Machine-learning estimates, not calculations

estimated r2SCAN meta-GGA gives Ga migration by the interstitial mechanism in YF3 [Pnma] (orthorhombic, charge +3) a migration barrier of 1.58 eV.
ML-estimated HSE06 hybrid DFT gives vacancy-mediated bromine diffusion on the selenium sublattice in zinc-blende SeZn [F4̄3m] (q=+3) a migration barrier of 1.37 eV.
ML-predicted HSE06 hybrid DFT gives vacancy-mediated tantalum diffusion on the aluminum sublattice in corundum Al₂O₃ [R3̄c] (q=-2) a migration barrier of 2.61 eV.
estimated HSE06 hybrid DFT gives vacancy-mediated lanthanum diffusion on the zinc sublattice in wurtzite OZn [P6₃mc] (q=-1) a migration barrier of 1.62 eV.